Estimated by a model fitted to DFT

Calculations on Pb(111) on IrSi(011) with estimated r2SCAN+rVV10 (remark: this method has passed no lab check, and failed one on pairs that react) yield an interface separation energy of 1.53 J/m2.
Calculations on a BaS3(001) (P-421m)/SiC2N4(100) (Pn-3m) stack with estimated r2SCAN+rVV10 yield a work of separation per unit area of 1.29 J/m2.
With estimated r2SCAN+rVV10, we obtain for a MoSi2(110) (I4/mmm)/LaCuOS(101) (P4/nmm) stack (remark: this method failed a lab check: work of separation) a work of separation per unit area of 1.42 J/m2.
With estimated r2SCAN+rVV10, we obtain for K(110) on SnO2(100) (remark: this method failed a lab check: a work of adhesion's change between two substrates) an interface separation energy of 1.44 J/m2.
Calculations on a V3B2(110) (P4/mbm)/ZrTe(10-10) (P-6m2) stack with estimated r2SCAN+rVV10 yield a work of separation per unit area of 2.38 J/m2.
Calculations on an IrGe(001) (Pnma)/Na2PtO2(011) (Immm) stack with estimated r2SCAN+rVV10 (remark: this method failed a lab check: work of separation) yield a work of separation per unit area of 0.95 J/m2.
With estimated r2SCAN+rVV10, we obtain for a Ho(0001) (P63/mmc)/Ti2Se(110) (Pnnm) stack a work of separation per unit area of 2.95 J/m2.
Calculations on a Fe4N(100) (Pm-3m)/CuPN2(110) (I-42d) stack with estimated r2SCAN+rVV10 (remark: this method failed a lab check: work of separation) yield a work of separation per unit area of 3.28 J/m2.
Calculations on AgMg(110) on Li3PO4(010) with estimated r2SCAN+rVV10 (remark: this method failed a lab check: a work of adhesion's change between two substrates) yield an interface separation energy of 0.53 J/m2.
Calculations on a Co(100) (Fm-3m)/ZnCl2(010) (Pna21) stack with estimated r2SCAN+rVV10 (remark: this method failed a lab check: work of separation) yield a work of separation per unit area of 1.05 J/m2.
With estimated r2SCAN+rVV10, we obtain for Pmmn RuB2(110) on R-3m NaInSe2(10-14) (remark: this method failed a lab check: work of separation) a work of separation per unit area of 1.07 J/m2.
With estimated r2SCAN+rVV10, we obtain for a KBr(100) (Fm-3m)/BeO2H2(001) (P212121) stack a work of separation per unit area of 0.41 J/m2.